## V$_5$W$_4$Al [P4/mmm]
ML-r²SCAN results
Pugh ratio (K/G): 2.65

## MgRu$_4$Si$_2$ [P4$_2$/mnm]
ML-r²SCAN results
Im ε$_{inter}$ at ħω = 2 eV: 31.6

## Li$_2$MgSnH$_4$ [P-3m1]
ML-r²SCAN results
E$_{coh}$ with spin-orbit coupling: 2.45 eV atom⁻¹

## YMoSe$_3$ [Pnma], (100) surface plane, from the bulk band edges
ML-HSE results
electron affinity (EA): 4.26 eV

## Cr12Ni3Mo6P10 [I-4m2]
ML-r²SCAN results
elastic tensor component C$_{33}$: 290 GPa

## AlF3 [P6/mmm]
ML-r²SCAN results
Frohlich constant for electrons: 3.22

## FrV2RuCl6F10 [Pnma, No. 62]
ML-r²SCAN+rVV10 results
slope of E$_g$ versus pressure: -21 meV/GPa

## F-43m GaP(100) on P63mc MgTe(10-10), fit 2
ML-r²SCAN+rVV10 with HSE06 band edges results
conduction band lineup (GaP measured from MgTe): -0.60 eV